## 1L phosphorene supported on 1T-TaS2
ML-r2SCAN+rVV10 with HSE06 band edges results
remark: this method failed a lab check
electron barrier: 1.2 eV

## Ca2FeSbO6 (P4/mmm)
ML-r2SCAN results
remark: without LO-TO splitting
highest zone-center phonon: 785 cm-1

## In0.25Al0.125Ga0.625As/In0.125Al0.3125Ga0.5625As on GaAs(110)
ML-HSE06 + spin-orbit coupling results
remark: this method failed a lab check
hole barrier from the first layer into the second: 0.2 eV

## orthorhombic B2CZr2 (Pmmn, no. 59)
ML-r2SCAN results
formation energy: -0.9 eV/atom